Within ML-r2SCAN+U, MnSiAs2O6 (space group #2) (T = 300 K) is found to have a lattice thermal conductivity without isotope scattering of 2.52 W m-1 K-1.
Within ML-DFT (r2SCAN), CsDyBi2Te5 (space group Pnma) (temperature: 300) is found to have an isotopically pure average lattice thermal conductivity at 300 K (r2SCAN, BTE) of 0.51 W m-1 K-1.
calcium metaantimonate (CaSb2O6) (space group #162) was studied in ML-DFT (r2SCAN), where its isotopically pure average lattice thermal conductivity at 300 K (r2SCAN, BTE) equals 13.2 W m-1 K-1.
Within ML-DFT (r2SCAN), calcium zirconate (CaZrO3) (space group #62) (temperature: 300) is found to have an isotopically pure average lattice thermal conductivity at 300 K (r2SCAN, BTE) of 4.5 W m-1 K-1.
Cd2HfSnO6 (space group #14) (T = 300 K) was studied in ML-DFT (r2SCAN), where its lattice thermal conductivity without isotope scattering equals 3.7 W m-1 K-1.
Within ML-DFT (r2SCAN), AuSCl (space group #148) (T = 300 K) is found to have a lattice thermal conductivity without isotope scattering of 2.29 W m-1 K-1.
Within ML-DFT (r2SCAN), ZnAl2P2S (space group #36) (temperature: 300) is found to have an isotopically pure average lattice thermal conductivity at 300 K (r2SCAN, BTE) of 21.5 W m-1 K-1.
GaTe (space group P63/mmc) (at 300 K) was studied in ML-r2SCAN+rVV10, where its lattice thermal conductivity without isotope scattering equals 12.9 W m-1 K-1.
Within ML-r2SCAN+U, Cs4NaPu3O12 (space group #121) (T = 300 K) is found to have a lattice thermal conductivity without isotope scattering of 1.77 W m-1 K-1.
Within ML-r2SCAN+rVV10, Na2Ni(CN)4·3H2O (space group #2) (T = 300 K) is found to have a lattice thermal conductivity without isotope scattering of 1.64 W m-1 K-1.
AlSnAsO4 (space group #14) was studied in ML-r2SCAN+rVV10, where its isotopically pure average lattice thermal conductivity at 300 K (r2SCAN, BTE) equals 5.3 W m-1 K-1.
Be2GeTe4 (space group #82) (temperature: 300) was studied in ML-DFT (r2SCAN), where its isotopically pure average lattice thermal conductivity at 300 K (r2SCAN, BTE) equals 10.6 W m-1 K-1.
LiHgPS4 (space group #82) (T = 300 K) was studied in ML-r2SCAN+rVV10, where its lattice thermal conductivity without isotope scattering equals 1.02 W m-1 K-1.
Within ML-DFT (r2SCAN), NaInMo2O8 (space group #15) (T = 300 K) is found to have a lattice thermal conductivity without isotope scattering of 2.69 W m-1 K-1.
Ba3BiHO4 (space group #62) (T = 300 K) was studied in ML-DFT (r2SCAN), where its lattice thermal conductivity without isotope scattering equals 1.50 W m-1 K-1.
Within ML-DFT (r2SCAN), Mg3B7O13F (space group #161) (T = 300 K) is found to have a lattice thermal conductivity without isotope scattering of 15.0 W m-1 K-1.
SrMnSi2O6 (space group P-1) (at 300 K) was studied in ML-r2SCAN+U, where its lattice thermal conductivity without isotope scattering equals 3.4 W m-1 K-1.
Within ML-r2SCAN+rVV10, Rb2GeSe3 (space group P21/c) is found to have an isotopically pure average lattice thermal conductivity at 300 K (r2SCAN, BTE) of 0.39 W m-1 K-1.
ZnBiAlO4 (space group #63) (T = 300 K) was studied in ML-DFT (r2SCAN), where its lattice thermal conductivity without isotope scattering equals 5.8 W m-1 K-1.
Be2TaN3 (space group Cc) (temperature: 300) was studied in ML-DFT (r2SCAN), where its isotopically pure average lattice thermal conductivity at 300 K (r2SCAN, BTE) equals 16.9 W m-1 K-1.
SiAsS (space group #2) was studied in ML-r2SCAN+rVV10, where its isotopically pure average lattice thermal conductivity at 300 K (r2SCAN, BTE) equals 10.3 W m-1 K-1.
Within ML-DFT (r2SCAN), Tm4Se3S3 (space group #199) is found to have an isotopically pure average lattice thermal conductivity at 300 K (r2SCAN, BTE) of 2.27 W m-1 K-1.
Within ML-r2SCAN+rVV10, MgGa2HfN4 (space group #31) (temperature: 300) is found to have an isotopically pure average lattice thermal conductivity at 300 K (r2SCAN, BTE) of 52 W m-1 K-1.
LiGaGeSe4 (space group #82) was studied in ML-DFT (r2SCAN), where its isotopically pure average lattice thermal conductivity at 300 K (r2SCAN, BTE) equals 5.0 W m-1 K-1.
Within ML-DFT (r2SCAN), BaNa8Zr2Ir2O15 (space group #12) (T = 300 K) is found to have a lattice thermal conductivity without isotope scattering of 2.05 W m-1 K-1.
Cu2CoGeTeSe3 (space group #65) (T = 300 K) was studied in ML-r2SCAN+rVV10, where its lattice thermal conductivity without isotope scattering equals 6.0 W m-1 K-1.
KSb (space group #142) was studied in ML-DFT (r2SCAN), where its isotopically pure average lattice thermal conductivity at 300 K (r2SCAN, BTE) equals 0.55 W m-1 K-1.
Bi7GaV24O72 (space group #5) (T = 300 K) was studied in ML-DFT (r2SCAN), where its lattice thermal conductivity without isotope scattering equals 0.88 W m-1 K-1.
Ba3FeYS6 (space group R3m) (at 300 K) was studied in ML-r2SCAN+rVV10, where its lattice thermal conductivity without isotope scattering equals 1.93 W m-1 K-1.
Within ML-DFT (r2SCAN), Na3GdO3 (space group R-3) (temperature: 300) is found to have an isotopically pure average lattice thermal conductivity at 300 K (r2SCAN, BTE) of 4.1 W m-1 K-1.
Within ML-r2SCAN+rVV10, Hf2Mg2CdS4Br10 (space group P21/c) (temperature: 300) is found to have an isotopically pure average lattice thermal conductivity at 300 K (r2SCAN, BTE) of 0.65 W m-1 K-1.
HgCd6Te7 (space group R3) (temperature: 300) was studied in ML-r2SCAN+rVV10, where its isotopically pure average lattice thermal conductivity at 300 K (r2SCAN, BTE) equals 1.09 W m-1 K-1.